ML-DFT-r2SCAN predicts that a dilute Y solute in In (space group P63/mmc) has a heat of solution from its element of -1.2 eV. ML-DFT-r2SCAN gives a single silicon impurity atom in barium (Ba) (space group #217) a heat of solution from its element of -0.3 eV.